Estimates, from a fitted model

Columns: ML-estimated mean atomic volume [Å³]; ML-estimated formation energy [eV per atom]
ThGeAu2: 20.9 -0.67
ThSnAu: 25.2 -0.76
Sr2YNpS6: 24.5 -2.2
UFeC12O14 (P21): 15.91 -1.0
USb1.85In0.15: 26.6 -0.63
Rb2PuF5: 19.71 -3.6
NpFeO4: 12.38 -2.6
Pu2.82Lu0.18V2N6: 12.49 -1.4
Na6U5P2O23: 14.63 -3.0
ThGaSi (P63/mmc): 21.5 -0.69
Dy4ThGe5O18: 13.52 -2.9
Li4UC8Se6O10: 18.44 -1.2
UCoSi12Se14: 24.1 -0.48
Tm0.2U0.8SiSe (I4/mmm): 21.3 -1.1
LiUCrO6: 13.46 -2.6
Pu5B24Mo10: 10.50 -0.56
RbCuUO3: 16.63 -2.5
NpKF5: 15.33 -3.8
U0.92Cu0.08: 20.9 0.01
UGe3P3: 19.69 -0.43
UPF4N2O6: 14.94 -1.9
PuSn: 27.3 -0.65
PuAgSe2: 24.0 -1.3
SnH7Np3CsO5F (P-1): 14.37 -1.8